# ML estimates for known or invented materials

compound & space group & method & estimated band gap [eV] \\
\hline
Te$_2$S$_7$ & P4$_1$2$_1$2 & ML-hybrid DFT (HSE06) & 2.1 \\
Cs$_3$PuF$_7$ & Cm & ML-hybrid DFT (HSE06) & 4.1 \\